Machine-learning estimates, not calculations

| Formula | Space group | Case | Method | Eb for (Cd_W-Cr_i)^{-2} formed from Cd_W^{-3} + Cr_i^{+1} (positive if bound) [eV] |
|---|---|---|---|---|
| 2H-WS2 | P63/mmc | Cd on W's site next to interstitial Cr | ML-estimated HSE06 | 2.15 |